Values estimated by a neural network for known or invented materials (not first-principles results):

CsFrCdH4 (Cmcm) by ML-HSE06 → estimated Eg 3.82 eV
BaLi2Ce6P2S18 (R3), at 300 K by ML-r2SCAN+rVV10 → lattice thermal conductivity without isotope scattering 1.00 W m-1 K-1
TiCuSeAs (P4/nmm) by ML-r2SCAN → plasma frequency 2.18 eV
K3HgZn2F9 (P-3m1) by ML-r2SCAN → static dielectric constant 11.0
Sc3Ta2Mn10Al2W (P1) by ML-r2SCAN → average linear thermal expansivity at T = 300 K 10.6 ppm/K
Mg3AlIn2Si2Sn (11-20) surface (R3m) by ML-RPBE → CO adsorption energy (RPBE) -0.45 eV
Ba6Ca4Ce5Cd10As20 (P63/mmc) by ML-r2SCAN → formation energy -1.11 eV/atom
InAs/In0.3125Ga0.6875As0.625Sb0.375 heterojunction, (001) orientation, at the in-plane lattice constant of Zn0.6875Cd0.3125S by ML-HSE06+SOC (remark: this method failed a lab check) → VBO (InAs relative to In0.3125Ga0.6875As0.625Sb0.375) -0.35 eV
Sr2Hf7O16 (R-3), missing Hf atom by ML-HSE06 (remark: further charges may be stable) → (+1/0) defect level above the top of the valence band 1.07 eV
Y4ScAu5 (P4/mmm), neutral missing Sc atom, Sc-rich by ML-r2SCAN → formation enthalpy 2.07 eV
VAu2/3C-SiC(001) Schottky contact by ML-r2SCAN with HSE06 band edges (remark: this method failed a lab check) → φBn 0.42 eV
KSb0.25Nb0.75O3/LaY0.75Sc0.25O3 heterojunction, (001) orientation, at the in-plane lattice constant of KNb0.75Sb0.25O3 by an ML model of a dielectric-dependent hybrid+SOC (remark: this method failed a lab check) → CBO (LaSc0.25Y0.75O3 relative to KNb0.75Sb0.25O3) 3.70 eV
a-SiO2/a-HfO2 interface with Be–W oxide interlayer (cation ratio 75:25) by ML-r2SCAN (remark: a learned potential made the glass; this method failed a lab check; the HfO2 is largely crystalline) → Vth shift 0.095 V
Zr0.6Sc0.4O1.54N0.17/SiGe heterojunction by ML-r2SCAN with hybrid band edges (remark: a learned potential made the glass; this method failed a lab check) → conduction band offset (CBO, Zr0.6Sc0.4O1.54N0.17 minus SiGe) 1.48 eV
MoSi2N4 (P63/mmc) by ML-r2SCAN+rVV10 → effective mass of holes 1.24 m₀
Cd4CaS5 (I-4), Bi dopant on a Cd site by ML-HSE06 (remark: further charges may be stable) → (+1/0) defect level above the top of the valence band 2.29 eV